Estimates for ideal, clean interfaces

Calculations on Fm-3m LaSe(100) on Fm-3m NaI(100) with ML-estimated r²SCAN+rVV10 (remark: this method failed a lab check: work of separation) yield an ideal work of separation (W$_{sep}$) of 0.78 J m-2. Calculations on a Pm$\bar{3}$m HoHg(110)/Pnma Ru$_{2}$Si(010) junction with ML-estimated r²SCAN+rVV10 yield an ideal work of separation (W$_{sep}$) of 3.18 J m-2. Calculations on a Pa$\bar{3}$ palladium diantimonide (110)/I$\bar{4}$2d silver indium selenide (101) junction with ML-estimated r²SCAN+rVV10 (remark: this method failed a lab check: work of separation) yield an ideal work of separation (W$_{sep}$) of 0.88 J m-2. With ML-estimated r²SCAN+rVV10, we obtain for an Aem2 Ta$_{3}$S$_{2}$(010)/P$\bar{4}$m2 Ga$_{2}$AsP(112) [zincblende (110)] junction (remark: this method failed a lab check: work of separation) an ideal work of separation (W$_{sep}$) of 0.29 J m-2. Calculations on an Im$\bar{3}$m tungsten(100)/P6$_{3}$/mmc Pm(0001) junction with ML-estimated r²SCAN+rVV10 yield an ideal work of separation (W$_{sep}$) of 3.56 J m-2. Calculations on a Pm$\bar{3}$n Nb$_{3}$Pt(111)/P$\bar{3}$m1 SrZn$_{2}$P$_{2}$(0001) junction with ML-estimated r²SCAN+rVV10 (remark: this method failed a lab check: work of separation) yield an ideal work of separation (W$_{sep}$) of 3.02 J m-2. Calculations on a P6$_{3}$/mmc cobalt(0001)/Pm$\bar{3}$m VIr$_{3}$(110) junction with ML-estimated r²SCAN+rVV10 yield an ideal work of separation (W$_{sep}$) of 4.46 J m-2. With ML-estimated r²SCAN+rVV10, we obtain for an I4/m digallium pentatelluride (100)/R$\bar{3}$m thallium antimony telluride (0001) junction an ideal work of separation (W$_{sep}$) of 0.34 J m-2.